Estimates, from a fitted model

Columns: ML-estimated bandgap [electron volts]; ML-estimated θ_D [K]; ML-estimated enthalpy of formation from the elements [eV/atom]; ML-estimated volume per atom [Å^3]
FeP3H6Br3N3 (P21/m), 2.5 223 -0.41 16.20
Bi3TaS7, 0.9 202 -0.55 23.6
YNbSn2O8, 3.8 463 -2.67 12.15
CsYZn0.5Cd0.5Se3 (Cmcm), 2.5 179 -1.59 30.2
La5Cu6.33S7Te0.05O3.95, 2.2 314 -1.98 17.42
LiScTe2 (Pnma), 1.2 228 -1.36 25.9
Br3Ta3(GaO6)2, 3.5 301 -2.18 15.97
AsBr2AuF12, 2.8 162 -1.38 16.55